Estimates from a network trained on simulations for real and hypothetical materials.

ML-r²SCAN run on YBi2N4Cl (Pna21) finished: isotopically pure average lattice thermal conductivity at 300 K (r2SCAN, BTE) = 1.83 W/(m K)
ML-r²SCAN run on InHg₂RbS₄ (P2₁) finished: isotopically pure average lattice thermal conductivity at 300 K (r2SCAN, BTE) = 0.46 W/(m K)